These notes report only estimates from a machine-learned model of what the named methods would give, not calculations or measurements. Some random noise has been added.

What does surrogate r2SCAN give for the segregation energy (energy change on moving the dopant from inside the semiconductor to its most stable interface site) of an extra Ta atom between lattice sites at the buried interface of Rh (fcc)-covered Si(001) (remark: an idealized interface)? -2.3 eV.
The predicted neutral binding energy (referenced to the two isolated neutral defects, positive if pairing is favoured) for a single Br atom replacing Ge with one N atom in an interstitial position as its nearest neighbour in SiGe, using surrogate HSE06, is about 2.68 eV.
The surrogate HSE06 value of the pairing energy (isolated neutral defects minus neutral pair, positive if bound) for a pair of adjacent defects in germanium comprising Te substituting for Ge and one W atom in an interstitial position is 0.9 eV.
Next is the Ti-on-Hf substitution paired with Mn at an interstitial site at nearest-neighbour distance in monoclinic HfO2, where surrogate HSE06 puts the complex binding energy (sum of the two neutral formation energies minus that of the neutral pair) at about 1.87 eV.
If surrogate r2SCAN+rVV10 is used for an overlayer of Ag(001) on rutile-type MgF2(100) with Al at 8.3 atoms per nm² at the buried interface (remark: this method failed a lab check: a work of adhesion's change between two substrates), the resulting work of separation (relaxed separated slabs minus the joined interface, per unit area, with the impurity on its preferred side) is about 0.43 J/m².
Within the surrogate r2SCAN approximation, the impurity-modified work of separation for a film of Ag(111) on OsB2(210) (ruthenium diboride structure) with B at a dose of 2.5e14 cm^-2 at the interface (remark: not checked against measurements) takes the value 1.75 J/m2.
